Estimated by a model fitted to DFT

α-Al2O3, Be–F complex (Be_i–F_O) by ML-estimated HSE06 → binding energy of the complex (energy cost of separating the pair) for F_O^+ + Be_i^2+ → (F_O-Be_i)^3+ -0.8 eV
monoclinic ZrO2 in No. 14, Mo–Hf complex (Mo_Zr–Hf_Zr) by ML-estimated HSE06 → binding energy of the complex (energy cost of separating the pair) for Hf_Zr^0 + Mo_Zr^0 → (Hf_Zr-Mo_Zr)^0 0.01 eV
4H-SiC in P63mc, interstitial Mn next to interstitial N by ML-predicted HSE06 → binding energy of the complex (energy cost of separating the pair) for Fermi level at the conduction band minimum 1.37 eV
wurtzite GaN in P63mc, Ag on Ga's site next to Sn on Ga's site by ML-estimated HSE06 → binding energy of the complex (energy cost of separating the pair) for Fermi level in the middle of the gap 0.89 eV
h-BN in No. 194, K–Mg complex (K_i–Mg_B) by ML-estimated HSE06 → binding energy of the complex (energy cost of separating the pair) for Mg_B^- + K_i^+ → (Mg_B-K_i)^0 2.09 eV
cubic magnesium oxide MgO in No. 225, N–Cr complex (N_i–Cr_i) by ML-estimated HSE06 → binding energy of the complex (energy cost of separating the pair) for Fermi level in the middle of the gap 1.78 eV
quartz (SiO2) in No. 154, Sc–C complex (Sc_Si–C_O) by estimated HSE06 → binding energy of the complex (energy cost of separating the pair) for C_O^+ + Sc_Si^- → (C_O-Sc_Si)^0 2.26 eV
monoclinic hafnium zirconium oxide HfZrO4 in No. 7, Ca–Ag complex (Ca_Zr–Ag_Zr), long-range-ordered alloy by ML-predicted HSE06 → binding energy of the complex (energy cost of separating the pair) for neutral pair from neutral constituents 0.9 eV